At the ML-r²SCAN+D4 level, Pt₃Te (I4/mmm) shows a bulk modulus of 69 GPa.
At the ML-r²SCAN level, Ba2MgMoN4 (Fddd) shows a bulk modulus of 82 GPa.
According to ML-r²SCAN, La₄Ni₂Rh (Fdd2) has a bulk modulus of 49.0 GPa.
According to ML-r²SCAN, W4O5 (P42/nmc) has a bulk modulus of 257 GPa.
According to ML-PBEsol, ZnGa₅O₈ (F-43m) has a bulk modulus of 183 GPa.
According to ML-r²SCAN, LiFeGe (P2₁/m) has a bulk modulus of 60 GPa.
According to ML-r²SCAN, Cs4NaHg3F12 (Im-3m) has a bulk modulus of 46.9 GPa.
According to ML-r²SCAN, W₂FeIn (P4/mmm) has a bulk modulus of 184 GPa.
According to ML-r²SCAN+U, KTi(SO₄)₂·H₂O (P2₁/m) has a bulk modulus of 37.5 GPa.
At the ML-r²SCAN level, AsTiW₄ (F-43m) shows a bulk modulus of 244 GPa.
According to ML-r²SCAN+U, MgHPO₃·H₂O (Ama2) has a bulk modulus of 42.1 GPa.
According to ML-r²SCAN, BaRuGa₂Al (P4/mmm) has a bulk modulus of 80 GPa.